Learned estimates of DFT results for real and hypothetical materials (not first-principles results):

[ML-DFT (r2SCAN)] MgInAlSiAs4 (Pc), (010) surface: VBM depth below vacuum = 5.38 eV